Surrogate-model predictions

hexagonal BN, nearest-neighbour pair of one Li atom in an interstitial position and the V_N defect / estimated HSE06 (remark: shallow levels aren't counted) / 0/-1 thermodynamic level (from VBM): 5.26 eV
wurtzite AlN, complex of Ga at a N site and Li in place of one Al atom / ML-predicted HSE06 (remark: shallow levels aren't counted) / +4/+3 level, VBM-referenced: 0.7 eV
monoclinic HfO2, first-neighbour pair formed by substitutional Mn on the Hf site and one In atom in place of a host Hf atom / ML-HSE06 (remark: shallow levels aren't counted) / transition level for -1/-2 relative to the VBM: 2.09 eV
α-Al2O3, Hf on Al's site next to interstitial Cl / surrogate HSE06 (remark: shallow levels aren't counted) / transition level above valence band (0/-1): 7.08 eV